Sr2AgVF6 (C2/m); ML-HSE06; optical dielectric constant: 2.7